Formula  Space group  System  Method  Surface energy [J/m2]
Hg2Pt3Se8  Pbam, no. 55  (1 1 0) surface plane  ML-r2SCAN+rVV10  0.58
Al3Te8  R-3, no. 148  (10-11) surface plane  ML-r2SCAN+rVV10  0.30